Surrogate-model predictions

## Ta$_2$Ni (211)/Ir (100)
estimated r2SCAN+rVV10 results
work of separation per unit area: 6.92 J m⁻²